Machine-learning estimates, not calculations

Compound & Space group & Case & Functional & Remark & Result \\
\hline
4H-SiC & - & Pd_C–Cᵢ center & surrogate HSE06 & - & binding energy of the complex (energy released on pairing) for EF at midgap 2.49 eV \\
monoclinic HfO2 & P21/c & F on O's site next to interstitial Co & estimated HSE06 & - & binding energy of the complex (energy released on pairing) for F_O⁺ + Coᵢ⁺ → (F_O–Coᵢ)²⁺ -0.14 eV \\
monoclinic ZrO₂ & P2₁/c, monoclinic & Sn_Zr–Ta_Zr center & estimated HSE06 & shallow levels aren't counted & (-/2-) level relative to the valence band maximum 4.92 eV \\